Neural-network predictions (not first-principles results).

SrCu2F6 in Pnma, temperature: 300 by ML-r²SCAN -> κ_L (avg., isotopically pure, 300 K, r2SCAN-BTE) 2.14 W/mK
CrCa2SbO6 in C2/m, monoclinic, (001) surface by ML-r2SCAN+U -> surface formation energy 1.55 J/m^2
Mo4Sr5Ba7N16 in P2_1, monoclinic by ML-HSE -> predicted E_g 2.97 eV
Y4Si2O7S3 in I4_1/amd, tetragonal, C atom occupying an Y lattice site by ML-r2SCAN with HSE06 band edges (remark: further charges may be stable) -> ε(0/−1) − E_v 1.40 eV
CuLu4O3(OH)9 in P1, (1-10) surface by ML-r2SCAN+rVV10 -> surface formation energy 0.79 J/m^2
cubic beryllium selenide (100) on top of orthorhombic indium monosulfide (010) by ML-r2SCAN+rVV10 (remark: this method failed a lab check) -> work of separation (WoS) 1.07 J/m^2
Ca9ScCd3Sb6RhO30 in P-3m1, trigonal by ML-r²SCAN -> electronic contribution to the dielectric constant 4.13
Au10LaSr in Pmmm, orthorhombic by ML-r²SCAN -> ΔE_f -0.49 eV atom⁻¹
CdCu2GeTe3Se in Cm, monoclinic by ML-r²SCAN -> ε_∞ (r2SCAN) 13.9
Ge/Si0.5Ge0.5 on GaAs0.25P0.75(110) by ML-HSE06 + spin-orbit coupling (remark: this method failed a lab check) -> valence band offset ΔE_v (positive if lower in Si0.5Ge0.5) 0.54 eV
lanthanum orthoantimonate (LaSbO4) in P2/c, monoclinic, Zr atom occupying a La lattice site by ML-r2SCAN with HSE06 band edges (remark: further charges may be stable) -> ε(+1/0) − E_v 3.91 eV
AsTeSe glass (atomic ratio As:Te:Se = 12:37:51) by ML-r2SCAN with HSE06's shift (remark: a learned potential made the glass; this method failed a lab check) -> predicted optical band gap E_g from the Tauc plot 0.88 eV
1L-TiS3 in contact with gold(110) by ML-r2SCAN+rVV10 -> unrelaxed work of adhesion 0.79 J/m^2
InMn2CuSe4 in I-42m, tetragonal, Mn-on-Cu antisite defect by ML-HSE (remark: further charges may be stable) -> ε(+1/0) − E_v 1.68 eV
Al2MnCaO6 in Cmcm, orthorhombic, Ca-on-Mn antisite defect, under the most favorable growth conditions for the defect by ML-r2SCAN with HSE06 band edges (remark: further charges may be stable) -> E_form (E_F at midgap) 4.50 eV
In–Zn–Si–O glass (21.2 at.% In, 16.5 at.% Zn, 4.7 at.% Si and 57.6 at.% O) by ML-r2SCAN+rVV10 (remark: a learned potential made the glass) -> formation energy per atom (E_form) -1.87 eV atom⁻¹